Estimates, from a fitted model

Each compound, then its ML-estimated volume per atom [Å³]
Pr6Fe13In = 18.3
Na2Ho2B2MoO10 = 12.0
AgAlHg2Se4 = 26
Li6SbRu2Cl7O6 = 16.1
Sr0.954Al0.046O = 16.8
GaCuH8C4Cl4 = 14.4
TiK8C4Br4O2 (space group Pbcn, orthorhombic) = 26
Ta0.98V0.02 = 18.0